| Formula | Symmetry | System | Theory | Lattice thermal diffusivity [mm²/s] |
|---|---|---|---|---|
| MgVF4 | Cmmm | at 300 K | ML-r²SCAN+U | 6 |
| SrAs₂O₆ | #162 | at 300 K | ML-DFT (r2SCAN) | 6 |